Approximate values: calculated results with some random noise added.

The approximate r2SCAN+rVV10 with HSE06 band edges number for the VBO (film − the substrate) of a Fm-3m Ba2MgWO6(110)/F-43m ZnSe(110) junction is -2.26 eV.
Using approximate HSE06, we find that the binding energy of the complex (B_C^{-1} + C_i^{0} -> (B_C–C_i)^{-1}, positive if bound) for the B–C complex (B_C–C_i) in diamond (carbon) is 0.50 eV.
Property: VBO (film − the substrate); system: a Pnma BiF3(010)/Fm-3m SnTe(100) junction; approximate r2SCAN+rVV10 with HSE06 band edges value: -5.50 eV.
The grain boundary segregation free energy that approximate r²SCAN assigns to Ta with Fe in solid solution (650 K) is about -0.88 eV.
We consider an Al(001) coating on B-terminated ReB2(0001), for which the approximate r2SCAN+rVV10 ideal work of separation (W_sep) is 2.40 J m-2.
In the case of diffusion of the F_O-V_O complex in rutile germanium oxide (P42/mnm, no. 136, q = +3) (remark: The guest and the vacancy have formal charges of one sign, so they may repel, and be kept together only by the definition), the highest transition state energy for dopant hopping from approximate r²SCAN is 2.05 eV.
The approximate PBE0 result for the (0/+1) level relative to the valence band maximum of the Hf–Mg complex (HfZr–MgZr) in monoclinic zirconium oxide (P21/c, no. 14) (remark: the host may rearrange around Hf_Zr–Mg_Zr(+1)) is 1.05 eV.
Note on diffusion of the S_P-V_P complex in gallium(III) phosphide (q = +2) (remark: The guest and the vacancy have formal charges of one sign, so they may repel, and be kept together only by the definition): barrier to long-range migration in three dimensions with approximate HSE06 is 2.33 eV.
The approximate HSE06 binding energy of the complex (neutral pair from neutral constituents, positive if bound) for a hafnium–oxygen divacancy (VHf–VO) in ordered Hf0.5Zr0.5O2 (Pc, no. 7, ordered alloy) (remark: the host may rearrange around v_Hf–v_O(0); v_Hf(0) can rearrange into a lower defect; the host may rearrange around v_Hf(0); v_Hf can rearrange into a lower defect) is about 6.0 eV.
For a system consisting of the InGaAs (62.5% In)–InAlP (93.75% In) heterointerface grown on InP(001), the approximate HSE06 + SOC CBO (second layer − the first layer) is about 0.44 eV.
We consider Mg on Hf's site next to Y on Hf's site in monoclinic HfO2 (P21/c), for which the approximate PBE0 binding energy of the complex (Mg_Hf^{0} + Y_Hf^{-1} -> (Mg_Hf–Y_Hf)^{-1}, positive if bound) is -0.1 eV.
The predicted CBO (second layer − the first layer) for the InAlSb (87.5% In)–In0.125Al0.1875Ga0.6875Sb heterointerface grown on In0.5625Al0.4375Sb(001), using approximate HSE06 + SOC, is about 0.1 eV.
For reference, the approximate r²SCAN change in ΔEv and ΔEc (Si0.75Ge0.25 − Si) for Pb_Ge or Pb_Si at the Si0.75Ge0.25/Si(110) interface (sheet concentration of 0.6×10¹⁴ atoms/cm²) (remark: the alloy is an ordered stand-in) is about 0.00 eV.
System: the Mo2N/AlGaAs2(001) interface (remark: this method failed its lab check); functional: approximate r2SCAN with HSE06 band edges; Schottky barrier Φn: 0.7 eV.
This section concerns a F-43m VFeSb(110)/F-43m BAs(110) junction, whose CBO (film − the substrate) in approximate r2SCAN+rVV10 with HSE06 band edges is -1.02 eV.
We report the approximate HSE06 binding energy of the complex (neutral pair from neutral constituents, positive if bound) for the N–Y complex (NO–YAl) in alpha-aluminium oxide as about 0.44 eV.
The approximate HSE06 functional places the VBO (In0.5Al0.5P − In0.5Ga0.5P) for the In0.5Al0.5P/In0.5Ga0.5P(001) heterojunction at about -0.1 eV.
Going by approximate HSE06, the binding energy of the complex (neutral pair from neutral constituents, positive if bound) for the Sn–N complex (Sn_Hf–N_i) in baddeleyite-type hafnium dioxide (remark: N_i can rearrange into a lower defect) should be 0.12 eV.
